None of the values below was calculated or measured; each is a machine-learned estimate of what the named method would yield. Some random noise has been added.

Checked the ML-estimated r2SCAN+rVV10 relaxed work of separation for Cd(0001) bonded to HfC(001) (rock salt type) with nitrogen at a dose of 2.8e14 cm^-2 in between (remark: this method has passed no lab check, and failed one on pairs that react) and got 1.2 J m⁻².
Within ML-estimated r2SCAN, the work of separation (relaxed, with the impurity staying on whichever surface gives the lower energy) for Au(111) on Pd-terminated PdCoO$_{2}$(0001) (delafossite type) with 8.3 atoms/nm² of silicon between them (remark: not checked against measurements) comes to 2.3 J m⁻².
Within the ML-estimated r2SCAN approximation, the relaxed work of separation (impurity left on the energetically preferred surface) for Ta(110)/C-terminated Ti$_{3}$AlC(111) (antiperovskite type) with hydrogen at an areal density of 6.7 nm^-2 between film and substrate (remark: not checked against measurements) takes the value 4.24 J m⁻².
System: Al(111) on VB(101) (CrB type) with nitrogen at a coverage of 0.20 ML trapped beneath the film (remark: not checked against measurements); functional: ML-estimated r2SCAN; relaxed work of separation (cost per unit area of detaching the film, with the impurity on the more favourable face): about 2.5 J m⁻².
This section concerns an interface holding 3/4 ML of phosphorus between Sn(100) and MoB(110) (α-MoB type) (remark: not checked against measurements), whose work of adhesion (energy per area to part the interface into relaxed surfaces, leaving the impurity where the energy is lower) in ML-estimated r2SCAN is 0.2 J m⁻².
